Machine-learning estimates, not calculations

compound & method & remark & interfacial work of separation [J/m²] \\
\hline
I4/mcm Cr5B3(001) with a Pm-3m HoHg(110) overlayer & ML-predicted r2SCAN+rVV10 & - & 3.47 \\
P63mc AlN(11-20) with a Fm-3m Co(110) overlayer & ML-predicted r2SCAN+rVV10 & this method failed a lab check: work of separation & 2.24 \\
Pm-3m SrTl(100) with a P4/nmm ZrS(001) overlayer & ML-predicted r2SCAN+rVV10 & - & 0.99 \\
I4/mmm Ba4Sb2O(001) with a Pnma Sb2S3(100) overlayer & ML-predicted r2SCAN+rVV10 & - & 0.65 \\
Pm-3m TmIn3(100) with a Pm-3m ThTe(110) overlayer & ML-predicted r2SCAN+rVV10 & - & 1.63 \\
Pm-3m ScPt(110) with a Pa-3 CuS2(110) overlayer & ML-predicted r2SCAN+rVV10 & - & 3.12 \\
Fm-3m CaSe(100) with an I4/mcm Ba3TiS5(001) overlayer & ML-predicted r2SCAN+rVV10 & - & 0.48 \\
Pm-3n Nb3Te(100) with a Cmcm ZrSi2(001) overlayer & ML-predicted r2SCAN+rVV10 & - & 3.38 \\
Imma Ca3GeO(121) with a Cmmm Ta5B6(010) overlayer & ML-predicted r2SCAN+rVV10 & this method failed a lab check: work of separation & 1.81 \\
Pm-3m HoRh(110) with a Fm-3m Pd(110) overlayer & ML-predicted r2SCAN+rVV10 & - & 3.9 \\
Pm-3m BaNbO3(110) with an Im-3m Fe(111) overlayer & ML-predicted r2SCAN+rVV10 & - & 1.95 \\
P-3m1 ZrTe2(0001) with a P63/mmc Hf3Al3C5(0001) overlayer & ML-predicted r2SCAN+rVV10 & - & 1.22 \\
Pnma LaBO3(011) with a Pnma LaFeO3(110) overlayer & ML-predicted r2SCAN+rVV10 & - & 1.31 \\
Pd(001)/β-gallia-type Ga2O3(010) interface & ML-predicted r2SCAN+rVV10 & this method failed a lab check: a work of adhesion's change between two substrates & 1.84 \\
Pnnm CaCl2(010) with a Fm-3m ScS(100) overlayer & ML-predicted r2SCAN+rVV10 & this method failed a lab check: work of separation & 0.3 \\
P-3m1 Co2AlSi2(01-11) with a Cmc21 MoP2(111) overlayer & ML-predicted r2SCAN+rVV10 & - & 2.57 \\
Pnnm OsP2(101) with a Fm-3m LiCl(100) overlayer & ML-predicted r2SCAN+rVV10 & - & 0.29 \\
Pm-3m VRh3(110) with a Fm-3m Ca(100) overlayer & ML-predicted r2SCAN+rVV10 & - & 3.41 \\
Pm-3m CoAl(110) on R-3m TlBiS2(0001) & ML-predicted r2SCAN+rVV10 & this method failed a lab check: work of separation & 0.78 \\
Pm-3m TbHg(100) on I-4 Cu2ZnSnS4(100) & ML-predicted r2SCAN+rVV10 & this method failed a lab check: work of separation & 3.4 \\
Fddd Ag2SO4(001) with a P4/nmm LaCuOSe(101) overlayer & ML-predicted r2SCAN+rVV10 & - & 1.15 \\
P-4m2 AlInAs2(100) [zincblende (110)] with a Pnma Cr3C2(100) overlayer & ML-predicted r2SCAN+rVV10 & this method failed a lab check: work of separation & 2.43 \\
P63mc CdSe(0001)B with a R3m MoS2(0001) overlayer & ML-predicted r2SCAN+rVV10 & - & 0.31 \\
RuAl(110)/NbN(001) interface & ML-predicted r2SCAN+rVV10 & this method has passed no lab check, and failed one on pairs that react & 3.08 \\
P-3m1 Sb2Te(0001) with a Pm-3m ZrRh3(110) overlayer & ML-predicted r2SCAN+rVV10 & - & 2.87 \\
Pt(001)/B-terminated W2B(001) interface & ML-predicted r2SCAN+rVV10 & this method has passed no lab check, and failed one on pairs that react & 4.87 \\
Bi(0001)/W2B(101) interface & ML-predicted r2SCAN+rVV10 & this method has passed no lab check, and failed one on pairs that react & 1.88 \\
Pm-3m LaPd3(111) on R-3m NiCl2(0001) & ML-predicted r2SCAN+rVV10 & this method failed a lab check: work of separation & 0.52 \\
R-3m TlBiTe2(0001) with a P63/mmc Os(0001) overlayer & ML-predicted r2SCAN+rVV10 & this method failed a lab check: work of separation & 0.97 \\
P-3m1 Ba5Ta4O15(0001) with a P-6m2 WC(11-20) overlayer & ML-predicted r2SCAN+rVV10 & this method failed a lab check: work of separation & 1.73 \\
P-6m2 MoC(11-20) with an Im-3m K(110) overlayer & ML-predicted r2SCAN+rVV10 & - & 1.11 \\
P63mc PbI2(0001) with a P-3m1 La2O2Se(01-11) overlayer & ML-predicted r2SCAN+rVV10 & - & 0.23 \\